Estimates, from a fitted model

# ML-estimated energy gap [eV]; ML-estimated incompressibility [gigapascals]; ML-estimated Debye characteristic temperature [K]; ML-estimated average volume per atom [Å³ per atom]; ML-estimated optical dielectric constant
P63/mmc WSe1.85S0.15 | 1.65, 53, 238, 20.0, 12
Cs$_{1.7}$K$_{0.3}$Te | 3.12, 11.5, 103, 50.4, 3.8
In$_{1.69}$Ga$_{0.31}$Se$_{3}$ | 1.93, 34.5, 190, 27.8, 6.6
Li0.2Zn0.8Si1.4Ga0.6N3 | 4.63, 195, 742, 10.60, 4.4
AgBiO$_{0.05}$S$_{0.95}$Cl$_{2}$ | 1.72, 40.7, 172, 23.9, 6.7
CuGa$_{0.32}$In$_{0.68}$Te$_{2}$ | 1.09, 45.0, 204, 28.6, 10
Mo$_{0.05}$PbS$_{0.95}$O$_{4}$ | 4.52, 53, 259, 13.74, 3.6
Ta$_{2}$ZnCr$_{3}$O$_{12}$ | 2.05, 168, 474, 10.97, 5.4
cubic GaSb$_{0.08}$As$_{0.92}$ (#216) | 1.17, 72, 336, 23.1, 11
NaH$_{4}$BiBr$_{4}$O$_{2}$ | 3.18, 17.3, 164, 19.33, 3.6
NaPS$_{2}$ | 2.57, 20.8, 251, 22.4, 4.7
Ba$_{0.75}$Ca$_{0.25}$MoO$_{4}$ | 4.27, 59, 311, 15.71, 3.5
CsMg$_{0.17}$W$_{1.83}$Se$_{6}$ | 1.19, 17.9, 132, 29.7, 6.6
orthorhombic BaTa$_{2}$Dy$_{0.5}$Bi$_{1.5}$O$_{9}$ (#36) | 3.91, 101, 353, 14.01, 5.1
KBZn0.05Be1.95O3F2 | 8.31, 44.7, 509, 11.82, 2.1
Gd$_{2}$HgS$_{4}$ | 2.08, 71, 207, 24.7, 6.4